Estimates for ideal, clean interfaces

Q: What does ML-r2SCAN+rVV10 give for V2AlC(0001) covered by YbIn(111)?
A: The ideal work of separation is 3.05 J/m².

Task: estimate the ML-r2SCAN+rVV10 result for Pa-3 CuS2(110) on Pm-3m Ni3Si(110).
Answer: ideal work of separation 3.23 J/m²